Surrogate-model predictions

Within ML-estimated HSE06, the Si_C substitutional defect as a nearest neighbour of an empty C lattice site in 4H-SiC is found to have a neutral complex dissociation energy of 1.21 eV. Within ML-predicted HSE06, the Re_Ga-Sc_Ga complex in β-Ga2O3 is found to have a neutral binding energy of 0.11 eV. Substitutional Mg on the Ga site as a nearest neighbour of a single As vacancy in In0.5Ga0.5As, with In and Ga in alternate (001) planes (the real alloy is mostly random) was studied in ML-predicted HSE06, where its binding energy (attraction positive) for Mg_Ga(-1) + v_As(+1) → Mg_Ga–v_As(0) equals 0.73 eV. Within estimated HSE06, Y on Ga's site next to Zn on Ga's site in alpha-GaN (remark: shallow levels aren't counted) is found to have a position of the 0/-1 level above the VBM of 0.4 eV. Within surrogate HSE06, a complex of As replacing a C atom and W substituting for C in diamond is found to have a binding energy of the complex formed via As_C(+1) + W_C(-1) → As_C–W_C(0) of 2.31 eV. Within estimated HSE06, Ge on B's site next to Si on B's site in hexagonal BN is found to have a binding energy of the pair in charge state -1 of 0.54 eV. The 0 state of C in interstitial configuration in ZrO2 (tetragonal) was studied in ML-r2SCAN, where its hopping barrier for long-range diffusion equals 1.76 eV. Fe on Hf's site next to Mg on Hf's site in Hf0.5Zr0.5O2 in hafnia's polar orthorhombic form, with Hf and Zr in alternate (001) planes was studied in ML-estimated HSE06, where its binding energy evaluated at the conduction band's bottom equals -0.84 eV.